Within ML-r²SCAN+U, CaSc6NiO16 (P-421m) is found to have a hole mass of 3.3 m_e. Cs4CuAgPo2Cl16 (C2/c) was studied in ML-r²SCAN+rVV10, where its hole mass equals 4.2 m_e. C₄H₄KB₃O₅ (P2₁/c) was studied in ML-r²SCAN+rVV10, where its hole mass equals 10.0 m_e. ordered Cs₀.₅K₀.₅BCl₄ (R3̄) was studied in ML-r²SCAN+rVV10, where its hole mass equals 11.1 m_e.